Estimates for ideal, clean interfaces

formula & theory & remark & work of separation [J/m²] \\
\hline
Ti₂AlC(0001) deposited on CaZn₂P₂(101̄1) & ML-estimated r2SCAN+rVV10 & this method failed a lab check: work of separation & 2.29 \\
MgO₂H₂(0001) deposited on Li₃P(0001) & ML-estimated r2SCAN+rVV10 & - & 0.59 \\
V₃B₄(110) deposited on SrSn(111) & ML-estimated r2SCAN+rVV10 & - & 1.99 \\
Nb₃Se₄(101̄0) deposited on PbSe(110) & ML-estimated r2SCAN+rVV10 & this method failed a lab check: work of separation & 0.92 \\
CdTe(110) deposited on Sc₂S₃(001) & ML-estimated r2SCAN+rVV10 & - & 0.36 \\
Fe₂B(101) deposited on FePt(001) & ML-estimated r2SCAN+rVV10 & - & 4.16 \\
Cmcm NiB(010) on Pm-3m BaMoO3(111) & ML-estimated r2SCAN+rVV10 & - & 2.81 \\
ZnAl₂O₄(110) deposited on ZnGeN₂(010) & ML-estimated r2SCAN+rVV10 & - & 1.99 \\
LuNiSb(110) deposited on BaBiO₃(010) & ML-estimated r2SCAN+rVV10 & - & 3.01 \\
PaN(111) deposited on Ti₂GaC(101̄0) & ML-estimated r2SCAN+rVV10 & - & 2.4 \\
Bi(0001) on a corundum-type Al₂O₃(011̄2) substrate & ML-estimated r2SCAN+rVV10 & this method failed a lab check: a work of adhesion's change between two substrates & 0.36 \\
Ru(0001) deposited on Tl₂PtCl₆(111) & ML-estimated r2SCAN+rVV10 & this method failed a lab check: work of separation & 1.06 \\
NbRh₃(110) deposited on HfRu(110) & ML-estimated r2SCAN+rVV10 & - & 4.7 \\
V₅Si₃(110) deposited on DyH₂(111) & ML-estimated r2SCAN+rVV10 & - & 2.46 \\
PrHg(111) deposited on LaRu₂(111) & ML-estimated r2SCAN+rVV10 & - & 3.18 \\
I4/mcm CuAl2(110) on I4/mcm TiSb2(110) & ML-estimated r2SCAN+rVV10 & - & 1.84 \\
Re(101̄0) deposited on Ca₂Ge(100) & ML-estimated r2SCAN+rVV10 & this method failed a lab check: work of separation & 1.86 \\
HfC(100) deposited on TaB(010) & ML-estimated r2SCAN+rVV10 & - & 6.05 \\
AgAlS₂(101) deposited on BaZrO₃(100) & ML-estimated r2SCAN+rVV10 & - & 1.38 \\
Fd-3m HfMo2(110) on P6/mmm YB2(10-11) & ML-estimated r2SCAN+rVV10 & - & 3.58 \\
cubic HfO₂(111) deposited on B₆P(101̄1) & ML-estimated r2SCAN+rVV10 & - & 1.95 \\
TaMoN(001) deposited on Ti₈C₅(011̄2) & ML-estimated r2SCAN+rVV10 & - & 4.22 \\
LaPt₂(111) deposited on GaPO₄(0001) & ML-estimated r2SCAN+rVV10 & this method failed a lab check: work of separation & 3.45 \\
MoN(112̄0) deposited on Al(111) & ML-estimated r2SCAN+rVV10 & - & 3.28 \\